Output of a DFT surrogate for known or invented materials (not simulated directly)

We ran ML-r2SCAN+rVV10 on CsRb2CuO2 (P-1) (remark: without LO-TO splitting) and found that its ω$_{max}$(Γ) is 613 cm^-1.
We ran ML-r2SCAN on B$_2$BeNa$_2$O$_5$ (C2/c) (remark: without LO-TO splitting) and found that its ω$_{max}$(Γ) is 1446 cm^-1.